Estimated by a model fitted to DFT

With estimated r²SCAN+rVV10, we obtain for platinum(111) [Fm-3m] on top of Mo5Ge3(101) [I4/mcm] a work of separation of 4.4 J/m².